Values estimated by a neural network

## β-Al0.5In0.25Ga1.25O3/β-In0.5Al0.5GaO3, pseudomorphic on β-Al1.5In0.25Ga0.25O3(010)
an ML model of a dielectric-dependent hybrid with spin–orbit coupling results
remark: this method failed a lab check
VBM of the first layer relative to the second layer: -0.1 eV

## Ba0.5Sr0.5Hf0.25Sn0.75O3/SrHf0.25Zr0.75O3, pseudomorphic on K0.5Ag0.5NbO3(001)
an ML model of a dielectric-dependent hybrid with spin–orbit coupling results
remark: this method failed a lab check
VBM of the first layer relative to the second layer: -0.2 eV

## Ba0.5Sr0.5HfO3/BaTiO3 on NdScO3(001)
an ML model of a dielectric-dependent hybrid with spin–orbit coupling results
remark: this method failed a lab check
VBM of the first layer relative to the second layer: -0.8 eV

## SrTi0.25Zr0.75O3/Pb0.5Ba0.5HfO3, pseudomorphic on Ba0.5Pb0.5TiO3(001)
an ML model of a dielectric-dependent hybrid with spin–orbit coupling results
remark: this method failed a lab check
VBM of the first layer relative to the second layer: -0.8 eV

## PbSnO3/BiScO3, pseudomorphic on PbSn0.75Ti0.25O3(001)
an ML model of a dielectric-dependent hybrid with spin–orbit coupling results
remark: this method failed a lab check
VBM of the first layer relative to the second layer: -0.2 eV

## β-In0.5Al1.5O3/β-Ga1.5Al0.5O3, pseudomorphic on β-AlGaO3(010)
an ML model of a dielectric-dependent hybrid with spin–orbit coupling results
remark: this method failed a lab check
VBM of the first layer relative to the second layer: -0.3 eV

## β-Al0.5In0.25Ga1.25O3/β-Ga1.5Al0.5O3, pseudomorphic on β-Lu2O3(001)
an ML model of a dielectric-dependent hybrid with spin–orbit coupling results
remark: this method failed a lab check
VBM of the first layer relative to the second layer: 0.0 eV

## KTaO3/YLu0.25In0.75O3, pseudomorphic on PbHfO3(001)
an ML model of a dielectric-dependent hybrid with spin–orbit coupling results
remark: this method failed a lab check
VBM of the first layer relative to the second layer: 0.0 eV